# Predictions of a model fitted to DFT for possibly hypothetical materials (not simulated directly)

crystal  symmetry  case  method  ionization energy [eV]
BeAl2GeO6  Pnma  (0 1 1) surface  ML-r2SCAN+D4  7.43
LiAgSnCl6  P-31c  (11-24) surface  ML-DFT (r2SCAN)  7.02